These calculated values have been blurred a little, so none is exact.

Estimated transition level above valence band (0/-2) for the Va_Si defect in sinoite (disilicon dinitride oxide) (remark: the host may rearrange around v_Si(-2); v_Si can rearrange into a lower defect) (approximate PBE0): about 2.99 eV.
For a vacancy of O next to interstitial H in HfO2 (Pca21) (remark: the atom fills the vacancy), the approximate r2SCAN transition level above valence band (+3/+1) is 2.16 eV.
The approximate HSE06 value of the transition level above valence band (+1/0) for O vacancy in bixbyite In2O3 (Ia-3) (remark: at or just beyond a band edge in HSE06) is about 2.8 eV.
The approximate HSE06 data give the transition level above valence band (+1/0) for the (N_O–Va_Al) defect complex in θ-aluminum(III) oxide (C2/m) (remark: N_O–v_Al can rearrange into a lower defect) as about 2.01 eV.
When the (Be_B–Va_B) defect complex in cubic boron nitride (F4̄3m) (remark: Be_B–v_B(-3) may not be converged; Be_B–v_B can rearrange into a lower defect) is treated with approximate PBE0, the transition level above valence band (-2/-3) is about 3.77 eV.
Within approximate PBE0, the transition level above valence band (+1/0) for the (Mg_Si–Fᵢ) defect complex in alpha-quartz silicon(IV) oxide (remark: Mg_Si–F_i(+1) can rearrange into a lower defect; the host may rearrange around Mg_Si–F_i(+1); Mg_Si–F_i(0) can rearrange into a lower defect; Mg_Si–F_i can rearrange into a lower defect) comes to 1.54 eV.
